Formula	Space group	Case	Functional	Remark	Result
monoclinic ScP2O2N3	P21/c	(11-1) surface plane	ML-r2SCAN	-	surface energy per unit area 1.35 J/m^2
monoclinic NiIr3O6	P2/m	-	ML-r²SCAN+U	-	plasma frequency ωp 2.93 eV
orthorhombic Ba5SrIn3	Pmm2	-	ML-r2SCAN	-	estimated band gap 0.00 eV
monoclinic Pd5Te2	C2/m	-	ML-r²SCAN+rVV10	-	G 25.6 GPa
orthorhombic RhSn12Si3O31Cl	Fmm2	-	ML-HSE06	-	estimated band gap 2.01 eV
LaAl8SiPd2Au5	I4/mmm	(103) surface	ML-r2SCAN	-	surface energy per unit area 1.21 J/m^2
SrHfO3/K0.5Ag0.5NbO3 heterostructure grown on BaSnO3(001)	-	-	an ML model of a dielectric-dependent hybrid with spin–orbit coupling	this method failed a lab check	conduction-band offset (K0.5Ag0.5NbO3 minus SrHfO3) -2.92 eV
Ru (0001)/Mo-terminated Mo3Si (110) interface	-	-	ML-r²SCAN+rVV10	this method failed a lab check	work of separation 5.08 J/m^2
rhombohedral Cu4VAl3O14	R-3m	point defect Vac_O⁰, O-rich	ML-r2SCAN	-	formation energy E_f 0.02 eV
body-centered cubic Ta	-	In as a dilute alloying solute	ML-r2SCAN	-	impurity solution energy relative to its pure element 0.12 eV
tetragonal BaMgBr4	I41/amd	-	ML-r²SCAN+U+rVV10	-	ΔHf -2.07 eV/atom
Si24.8Al10.5Sc3.5O42.9N18.4 glass	-	-	ML-HSE06	a learned potential made the glass	estimated Eg (with band tails) 4.33 eV
Ta2Se contact to ML ZrS2	-	-	ML-r²SCAN+rVV10 with HSE06 band edges	this method failed a lab check	ΦBn 0.26 eV
trigonal MgAl2C2	P-3m1	-	ML-r2SCAN	-	average linear thermal expansion coefficient at 300 K 7.9 ppm/K
ZnMgTe (43.75% Zn)/CdSTe (68.75% Te) heterostructure grown on ZnTe(001)	-	-	ML-HSE06 with spin–orbit coupling	this method failed a lab check	valence-band offset (Zn0.4375Mg0.5625Te minus CdS0.3125Te0.6875) -0.19 eV
hexagonal CaLaNi10	P6/mmm	-	ML-r2SCAN	-	G 68 GPa
trigonal Y9Th5Al3Sn4	P-3m1	-	ML-r2SCAN	-	G 36.3 GPa
ZnMgSe (18.75% Zn)/InP heterostructure grown on InP(001)	-	-	ML-HSE06 with spin–orbit coupling	this method failed a lab check	valence-band offset (Zn0.1875Mg0.8125Se minus InP) -1.14 eV
monoclinic LiCr5C9Se8	C2/m	-	ML-r2SCAN	-	G 32.1 GPa
glassy Ni-Ti-Ge-P (21 at.% Ti, 11 at.% Ge and 8 at.% P, balance Ni)	-	-	ML-r2SCAN	a learned potential made the glass	ρ 7.48 g/cm^3
monoclinic CaLa2YBi4	P2/m	-	ML-HSE06	-	estimated band gap 0.00 eV
crystalline Zr3HfN4 on amorphous HfO2 with 4.5 O/nm² between them	-	-	ML-r2SCAN	a learned potential made the glass; this method failed a lab check	effective metal work function 4.05 eV
BaHf0.75Ti0.25O3/Sr0.5Pb0.5SnO3 heterostructure grown on SrZrO3(001)	-	-	an ML model of a dielectric-dependent hybrid with spin–orbit coupling	this method failed a lab check	conduction-band offset (Sr0.5Pb0.5SnO3 minus BaHf0.75Ti0.25O3) -0.77 eV
triclinic TaP2ZrTe8	P-1	-	ML-r²SCAN, from the Fermi surface	-	directionally averaged Drude plasma energy 1.76 eV
triclinic Mg3TiNb3W5O24	P-1	-	ML-r²SCAN+U+rVV10	-	bulk modulus 173 GPa
BL Zr5P2S4	-	-	ML-r²SCAN+rVV10	this method failed a lab check	work of separation 0.374 J/m^2
Tb contact to GaN (000-1)	-	-	ML-r²SCAN with HSE06 band edges	this method failed a lab check; 4f levels left out	ΦBn 0.38 eV
RaAg2GeS4	P-6m2	-	ML-r2SCAN	-	high-frequency dielectric constant ε∞ (r2SCAN) 5.63
BL FeI2O4	-	-	ML-r²SCAN+rVV10	this method failed a lab check	work of separation 0.508 J/m^2
a-SiO2/a-HfO2 heterostructure with a ternary oxide interlayer of 75 cation% Na and 25 cation% Gd	-	-	ML-r2SCAN	a learned potential made the glass; this method failed a lab check; the HfO2 is largely crystalline	Vth change -1.347 V
orthorhombic RbInH4	Pnma	-	ML-r2SCAN	-	ΔHf -0.14 eV/atom
ZrSiTe contact to ML WSe2	-	-	ML-r²SCAN+rVV10	-	ideal work of separation (unrelaxed) 0.28 J/m^2